## amorphous Ta41Ti24Lu21Fe14 oxide
ML-r2SCAN+rVV10 results
remark: a learned potential made the glass
ρ: 7.1 g/cm³

## amorphous hafnium silicon oxynitride (Hf0.88Si0.12O0.898N0.735)
ML-r2SCAN+rVV10 results
remark: a learned potential made the glass
ρ: 9.3 g/cm³

## amorphous Ti0.49Bi0.31Nb0.2Ox
ML-r2SCAN+rVV10 results
remark: a learned potential made the glass
ρ: 5.8 g/cm³

## amorphous Ta0.43S0.34Sb0.23
ML-r2SCAN+rVV10 results
remark: a learned potential made the glass
ρ: 9.4 g/cm³

## amorphous Nb0.47La0.38Al0.15Ox
ML-r2SCAN+rVV10 results
remark: a learned potential made the glass
ρ: 5.2 g/cm³

## amorphous tungsten boron yttrium aluminum oxynitride (W0.76B0.08Y0.08Al0.08O1.855N0.523)
ML-r2SCAN+rVV10 results
remark: a learned potential made the glass
ρ: 6.2 g/cm³

## amorphous S35Sb34Se31
ML-r2SCAN+rVV10 results
remark: a learned potential made the glass
ρ: 4.5 g/cm³

## amorphous GeHfOx (Ge:Hf = 64:36)
ML-r2SCAN+rVV10 results
remark: a learned potential made the glass
ρ: 5.8 g/cm³

## amorphous Si67B26Ge7 oxide
ML-r2SCAN+rVV10 results
remark: a learned potential made the glass
ρ: 2.2 g/cm³

## amorphous Se0.37Ag0.33Sb0.15As0.15
ML-r2SCAN+rVV10 results
remark: a learned potential made the glass
ρ: 6.5 g/cm³

## amorphous Si0.5Te0.46Ge0.04
ML-r2SCAN+rVV10 results
remark: a learned potential made the glass
ρ: 4.0 g/cm³

## amorphous In45Zn45Si10 oxide
ML-r2SCAN+rVV10 results
remark: a learned potential made the glass
ρ: 5.9 g/cm³

## amorphous Ta0.42Si0.4Zr0.18Ox
ML-r2SCAN+rVV10 results
remark: a learned potential made the glass
ρ: 5.1 g/cm³

## amorphous Zr66Mg24Sr10 oxynitride with 17% N
ML-r2SCAN+rVV10 results
remark: a learned potential made the glass
ρ: 4.9 g/cm³

## amorphous Zn13Se68S19
ML-r2SCAN+rVV10 results
remark: a learned potential made the glass
ρ: 3.9 g/cm³

## amorphous Fe0.51Ti0.49
ML-r2SCAN results
remark: a learned potential made the glass
ρ: 6.0 g/cm³